Predictions of a model fitted to DFT for materials that may not exist:

| Compound | Symmetry | System | Theory | Remark | Result |
|---|---|---|---|---|---|
| CoAl–InP (001) interface | - | - | ML-DFT-r2SCAN | - | interface energy 1.2 J/m² |
| Rb3BI6 | C2/m | - | ML-DFT-r2SCAN | - | estimated band gap 2.6 eV |
| NaLiBe3O4 | P-1 | - | ML-DFT-r2SCAN | - | hole mass 3 m_e |
| LiCa₂Zn₂In₂Ni₄Au | No. 164 | - | ML-DFT-r2SCAN | - | resistivity at 300 K 17 μΩ cm |
| La₂TeO₆ (lanthanum orthotellurate) | No. 90 | - | ML-DFT-r2SCAN | - | hole mass 8 m_e |
| Pnma BeAl2O4(010) on C2/c BiVO4(010) | - | - | ML-r2SCAN+rVV10 with HSE06 band edges | - | valence offset (film less substrate) -0.9 eV |
| Cs₈NaAu₆ | No. 148 | - | ML-DFT-r2SCAN | - | plasma frequency 1.4 eV |
| ScGa on amorphous Al2O3 | - | - | ML-DFT-r2SCAN | a learned potential made the glass | unrelaxed work of separation 2.8 J/m² |
| La3Pt4Sb7 | C2/m | (20-1) surface | ML-r2SCAN+rVV10 | - | work function 4.2 eV |
| 4H-SiC with an amorphous Co₀.₅Ca₀.₅O₁.₇₁N₀.₁₉ overlayer | - | - | ML-r2SCAN with hybrid band edges | a learned potential made the glass; this method failed a lab check | electron barrier -0.1 eV |
| CuSb₂ | No. 58 | - | ML-r2SCAN+rVV10 | - | plasma frequency 6.4 eV |
| Al₅As₃Se₃ | No. 25 | - | ML-HSE06 with spin-orbit coupling | - | estimated band gap 2.0 eV |
| ZnTe (110) [F-43m]/Mo₃B₂ (100) [P4/mbm] interface | - | - | ML-r2SCAN+rVV10 | this method failed a lab check | work of separation 2.2 J/m² |
| CaMgC | No. 62 | vacancy on the C sublattice | ML-r2SCAN with HSE06 band edges | further charges may be stable | transition level above valence band (+1/0) 1.1 eV |
| SrAl₂Se₄ | No. 15 | - | ML-DFT-r2SCAN | - | energy of formation -1.4 eV per atom |
| LiV2O5 | Pmn21 | temperature: 300 | ML-DFT-r2SCAN | - | mean lattice thermal conductivity with one isotope of each element at 300 K by the Boltzmann equation in r2SCAN 3 W/(m K) |